Machine-learning estimates, not calculations

formula & symmetry & system & functional & remark & result \\
\hline
4H-SiC & P63mc & extra, interstitial O atom beside interstitial Fe & ML-predicted HSE06 & shallow levels aren't counted & transition level below conduction band (+2/+1) 2.59 eV \\
baddeleyite-type HfO2 & - & H at an interstitial site paired with vanadium at an interstitial site & ML-HSE06 & shallow levels aren't counted & trap depth E_c − E_t (−/2−) 0.47 eV \\
wurtzite AlN & - & complex of arsenic substituting for nitrogen and zirconium in place of one aluminum atom & ML-estimated HSE06 & - & binding energy (positive if they attract) (Fermi level at the valence band's top) -0.91 eV \\
α-quartz SiO2 & P3221 & Mg on Si's site next to interstitial Cu & surrogate HSE06 & shallow levels aren't counted & +1/0 level relative to the VBM 2.43 eV \\
wurtzite GaN & P63mc & nearest-neighbour pair of a single Cl interstitial and the P_N substitutional defect & estimated HSE06 & - & binding energy (attraction positive) for P_N(0) + Cl_i(0) → P_N–Cl_i(0) 0.26 eV \\